Learned estimates of DFT results (not simulated directly):

With ML-r2SCAN+rVV10, we obtain for a cubic Fe (110)/cubic NaF (100) stack (remark: this method failed a lab check) an ideal work of separation of 0.42 J/m^2.
With ML-r2SCAN+rVV10, we obtain for P63/mmc C(0001) on R-3m KLaO2(0001) (remark: this method failed a lab check) an ideal work of separation of 0.31 J/m^2.
With ML-r2SCAN+rVV10, we obtain for Pm-3m MgAg(111) on I-42d CuInSe2(101) (remark: this method failed a lab check) an ideal work of separation of 1.26 J/m^2.
Calculations on P42/nmc Nb4O5(100) on I-43m Pd16S7(110) with ML-r2SCAN+rVV10 (remark: this method failed a lab check) yield an ideal work of separation of 3.55 J/m^2.
Calculations on a SnSe (010) [Cmcm]/α-Ta (110) stack with ML-r2SCAN+rVV10 (remark: this method failed a lab check) yield an ideal work of separation of 2.41 J/m^2.
Calculations on P-3m1 PtSe2(0001) on Pm-3m CsHgF3(100) with ML-r2SCAN+rVV10 (remark: this method failed a lab check) yield an ideal work of separation of 0.55 J/m^2.
Calculations on a fluorite-type PtIn2 (110)/hexagonal WS2 (0001) stack with ML-r2SCAN+rVV10 (remark: this method failed a lab check) yield an ideal work of separation of 0.40 J/m^2.
With ML-r2SCAN+rVV10, we obtain for I41/amd YVO4(100) on P42/nmc ZrO2(001) (remark: this method failed a lab check) an ideal work of separation of 1.50 J/m^2.
Calculations on an orthorhombic SnS (100)/layered hexagonal MgMoN2 (10-10) stack, coincidence cell 4 with ML-r2SCAN+rVV10 (remark: this method failed a lab check) yield an ideal work of separation of 0.84 J/m^2.
Calculations on P-3m1 SrMg2As2(0001) on Pa-3 ZnSe2(100) with ML-r2SCAN+rVV10 (remark: this method failed a lab check) yield an ideal work of separation of 0.70 J/m^2.
With ML-r2SCAN+rVV10, we obtain for a MoSi2-type OsAl2 (001)/cubic PbS (100) stack, coincidence cell 2 (remark: this method failed a lab check) an ideal work of separation of 1.52 J/m^2.
With ML-r2SCAN+rVV10, we obtain for a body-centered cubic Li (100)/trigonal Ag2F (01-11) stack (remark: this method failed a lab check) an ideal work of separation of 2.35 J/m^2.
With ML-r2SCAN+rVV10, we obtain for Ia-3 La2O3(110) on Pnma Bi2S3(100) (remark: this method failed a lab check) an ideal work of separation of 0.65 J/m^2.
Calculations on a cubic NaBr (100)/tetragonal Fe2B (101) stack with ML-r2SCAN+rVV10 (remark: this method failed a lab check) yield an ideal work of separation of 0.58 J/m^2.
Calculations on a cubic BaS (100)/cubic MgPd (100) stack, coincidence cell 3 with ML-r2SCAN+rVV10 (remark: this method failed a lab check) yield an ideal work of separation of 1.27 J/m^2.
With ML-r2SCAN+rVV10, we obtain for a cubic HgF2 (100)/hexagonal MoTe2 (0001) stack (remark: this method failed a lab check) an ideal work of separation of 0.61 J/m^2.
Calculations on a tetragonal Cu2ZnGeS4 (001)/cubic CoSi (110) stack with ML-r2SCAN+rVV10 (remark: this method failed a lab check) yield an ideal work of separation of 1.13 J/m^2.
Calculations on an orthorhombic Ca3GeO (121)/cubic Ge (100) stack with ML-r2SCAN+rVV10 (remark: this method failed a lab check) yield an ideal work of separation of 1.72 J/m^2.
Calculations on a cubic NiAl (110)/tetragonal NbP (001) stack, coincidence cell 2 with ML-r2SCAN+rVV10 (remark: this method failed a lab check) yield an ideal work of separation of 3.78 J/m^2.
With ML-r2SCAN+rVV10, we obtain for a body-centered cubic V (110)/orthorhombic NbB (010) stack (remark: this method failed a lab check) an ideal work of separation of 5.18 J/m^2.
Calculations on a tetragonal Hf3Te2 (001)/orthorhombic Bi2SiO5 (110) stack, coincidence cell 2 with ML-r2SCAN+rVV10 (remark: this method failed a lab check) yield an ideal work of separation of 0.30 J/m^2.
Calculations on a trigonal ZrTe2 (0001)/monoclinic NdPO4 (001) stack with ML-r2SCAN+rVV10 (remark: this method failed a lab check) yield an ideal work of separation of 0.30 J/m^2.
Calculations on a body-centered cubic Nb (110)/orthorhombic HfSi (001) stack with ML-r2SCAN+rVV10 (remark: this method failed a lab check) yield an ideal work of separation of 3.75 J/m^2.
Calculations on P4mm PbTiO3(100) on P21/c MoO2(010) with ML-r2SCAN+rVV10 (remark: this method failed a lab check) yield an ideal work of separation of 0.95 J/m^2.